Surrogate-model predictions

{"compound": "diamond-cubic Ge", "space_group": "Fd-3m", "system": "Mg_Ge-Li_i complex", "method": "estimated HSE06", "binding energy at E_F = the valence band's top [eV]": 0.71}
{"compound": "HfO2", "space_group": "P21/c", "system": "interstitial Cd atoms with charge 0, monoclinic", "method": "surrogate r2SCAN", "migration barrier [eV]": 2.17}
{"compound": "ZrO2", "space_group": "P42/nmc", "system": "K migration by the interstitial mechanism, tetragonal, charge +1", "method": "ML-r2SCAN", "diffusion barrier [eV]": 1.7}
{"compound": "α-Al2O3", "space_group": "R-3c", "system": "nearest-neighbor pair of interstitial Cr and B at an Al site", "method": "surrogate HSE06", "charge-conserving binding energy for B_Al(0) + Cr_i(-1) → B_Al–Cr_i(-1) [eV]": 2.28}
{"compound": "SiC", "space_group": "F-43m", "system": "0 state of interstitial Nb, 3C", "method": "surrogate r2SCAN", "migration energy [eV]": 1.8}
{"compound": "wurtzite GaN", "system": "nearest-neighbor pair of an Y_Ga substitution and Si at a N site", "method": "surrogate HSE06", "charge-neutral pair binding energy [eV]": -0.05}
{"compound": "Si-I", "system": "Nb occupying one Si site and Sn substituting for Si on neighbouring sites", "method": "ML-HSE06", "charge-conserving binding energy for Nb_Si(+1) + Sn_Si(0) → Nb_Si–Sn_Si(+1) [eV]": 0.19}
{"compound": "diamond", "system": "nearest-neighbor pair of Sn substituting for C and Se substituting for C", "method": "ML-HSE06", "remark": "shallow levels aren't counted", "+1/0 level, VBM-referenced [eV]": 3.05}